{"compound": "triclinic Ca23HfW7PoO48", "space_group": "P-1", "system": "(01-1)-oriented surface, from the bulk band edges", "method": "ML-r²SCAN", "ionisation energy [eV]": 4.5}
{"compound": "rhombohedral NaLa2RhO6", "space_group": "R-3c", "system": "(01-15)-oriented surface, from the bulk band edges", "method": "ML-r²SCAN", "ionisation energy [eV]": 4.8}
{"compound": "monoclinic Ca2YNbO6", "space_group": "Pc", "system": "(010)-oriented surface, from the bulk band edges", "method": "ML-HSE06", "ionisation energy [eV]": 7.3}
{"compound": "rhombohedral barium iridate (BaIrO3)", "space_group": "R-3c", "system": "(10-14)-oriented surface, from the bulk band edges", "method": "ML-HSE06", "ionisation energy [eV]": 5.4}